Estimates, from a fitted model

# ML-estimated bandgap [eV]; ML-estimated high-frequency dielectric constant; ML-estimated shear modulus [GPa]; ML-estimated Debye temperature [K]; ML-estimated linear thermal expansion coefficient [ppm/°C]
PrNb$_{0.75}$Ta$_{0.25}$O$_{4}$ (praseodymium niobium tantalum oxide) = 4.3 4.60 60 407 9.1
Y$_{4}$Ga$_{0.6}$Al$_{0.4}$SbS$_{9}$ = 2.1 6.7 29.9 304 11.6
KBW3O8 = 1.7 4.80 66 402 8.4
Bi1 Os1 Te1 = 0.05 20.5 69 261 8.8
ordered InSe$_{0.5}$Te$_{1.5}$Tl = 0.8 10.9 14.1 138 11.6
Ag1 Ge1 S4 Sm1 = 2.6 6.5 22.8 249 10.7
S$_{0.5}$Te$_{0.5}$ = 1.4 11.4 12.4 166 27.9
Cl3 Gd1 O9 = 6.5 2.85 14.6 267 29.1
Ge1 Hf1 S5 Sr1 (#15) = 2.2 5.9 23.5 260 11.9
BiS$_{1.9}$P$_{0.1}$ = 1.4 11.5 17.2 184 15.6
NaCsSnTe$_{3}$ (sodium cesium tin telluride) = 1.2 5.7 6.5 119 29.0
RbYSe2 = 3.2 4.89 24.2 236 16.3
YbTiCuS$_{3}$ (ytterbium titanium copper sulfide) = 0.79 10.1 39.3 296 13.1
K2Bi4Te3S4 = 0.67 12.8 17.0 172 21.1
R-3m EuAgS2 = 1.7 8.1 24.0 217 13.6
Na$_{2}$CaV$_{3.2}$Mn$_{0.8}$O$_{12}$ = 2.0 3.61 29.6 416 10.5
As1 Ga1 Se3 = 1.8 8.3 14.5 190 13.1
Li$_{0.9}$Zn$_{0.1}$Ge$_{1.73}$Ga$_{0.27}$N$_{3}$ = 3.7 4.55 86 624 6.6
Eu0.3La0.7F3 = 4.8 2.49 37.5 328 13.6
Cu$_{3}$DyEu$_{2}$Te$_{4}$ (copper dysprosium europium telluride) = 1.1 10.0 25.4 196 14.8
Zn$_{0.73}$Cd$_{0.27}$S (zinc cadmium sulfide) = 3.2 5.1 27.5 300 6.7
Ca$_{1.9}$Sr$_{0.1}$P$_{2}$O$_{7}$ = 7.6 2.69 42.3 532 10.6
Rb6LiAlSe5 = 2.8 3.53 8.5 158 30.3
Bi1 Er1 O9 S2 (#62) = 4.2 3.49 35.8 345 10.6